Rough figures, taken from calculations and perturbed at random.

At the approximate r2SCAN+rVV10 with HSE06 band edges level, the electron barrier for zinc(0001)/TiO2-terminated strontium titanate (001) is 0.2 eV.
The approximate r2SCAN (VASP, relaxed, spin orbit: False) prediction for the segregation energy from the bulk of the In-for-Si substitution in layer 2 of a-Hf$_{0.50}$Si$_{0.50}$/Si interface sample 4 (site 4, NN: 1 Hf + 4 Si) is about -1.89 eV.
The approximate r2SCAN functional places the segregation energy (from the interior of Si) for the Ge/Si(111) heterojunction with Se on an interfacial Ge or Si site (1.95×10¹⁴ cm⁻²) at 0.03 eV.
Using approximate r2SCAN, we find that the segregation energy (from the interior of GaAs) for the Bi-on-As substitutional defect at the interface of Al$_{0.25}$Ga$_{0.75}$As on (001)-oriented GaAs (1.56×10¹⁴ cm⁻²) is about 0.02 eV.
Turning to a defect pair of silicon on the antimony site and tellurium on the antimony site (Si$_\text{Sb}$–Te$_\text{Sb}$) in zinc-blende GaSb (F-43m), the approximate r2SCAN lowest energy found relative to the nearest pair (charge 0, 6.13 Å apart) amounts to 0.18 eV.
Our approximate r2SCAN estimate of the unrelaxed work of separation for a largely disordered MgNb/a-HfO$_2$ stack, interfacial oxygen 4.5 nm⁻² (remark: a learned potential made the glass) is 3.3 J/m².
For C on O's site next to Ti on Zr's site in monoclinic ZrO2 (P21/c), the approximate HSE06 metastable transition level below conduction band (+3/+2) is about 2.7 eV.
For the conduction band offset (Si less Si0.75Ge0.25) of the interface of Si on Si0.75Ge0.25(001) (remark: the alloy is an ordered stand-in), approximate HSE06 yields -0.01 eV.
In this work, the binding energy (positive if they attract) (N_Ge(0) + v_Ge(-2) → N_Ge–v_Ge(-2)) for N on Ge's site next to a vacancy of Ge in diamond-cubic Ge (Fd-3m) at the approximate r2SCAN level is about 1.5 eV.
Method: approximate r2SCAN+rVV10 with HSE06 band edges; property: valence offset (film less substrate); structure: Pnma SrCaSi(100) on I4/mmm BaO2(110); value: 3.20 eV.
